Rough figures, taken from calculations and perturbed at random.

Turning to Bi3Ta on amorphous HfSiO4 (remark: a learned potential made the glass), the approximate r²SCAN work of separation with slabs frozen at the interface geometry amounts to about 0.26 J m-2.
Q: What is the approximate r²SCAN+rVV10 unrelaxed interfacial cleavage energy for 1L SnO on a VS₂ electrode? A: about 0.62 J m-2.
[approximate r²SCAN] The work of separation with slabs frozen at the interface geometry for the Sc₃La/a-Al₂O₃ interface (remark: a learned potential made the glass) is about 3.73 J m-2.
The short answer is that the approximate r²SCAN work of separation with slabs frozen at the interface geometry for crystalline Nb3Zr on amorphous HfO2 (remark: a learned potential made the glass) is 3.3 J m-2.
With approximate r²SCAN, the work of separation with slabs frozen at the interface geometry for largely disordered Y3Pt on amorphous ZrO2 (remark: a learned potential made the glass) is about 4.51 J m-2.
This section concerns monolayer GaSe on ZrTe2, whose unrelaxed interfacial cleavage energy in approximate r²SCAN+rVV10 is about 0.51 J m-2.
Modelling the Zn₃Cu/a-SiO₂ interface (remark: a learned potential made the glass) with approximate r²SCAN, one finds that the work of separation with slabs frozen at the interface geometry is about 0.56 J m-2.
Approximate r²SCAN+rVV10 unrelaxed interfacial cleavage energy for 1L HfS₂ on a PtTe electrode: about 0.2 J m-2.
For 1L TiS₃ on a TaS₂ electrode, the approximate r²SCAN+rVV10 unrelaxed interfacial cleavage energy is about 0.00 J m-2.
Estimated work of separation with slabs frozen at the interface geometry for the crystalline W₃HfC₄/a-HfO₂ interface, with 7 O/nm² at the interface (remark: a learned potential made the glass) (approximate r²SCAN): 2.9 J m-2.
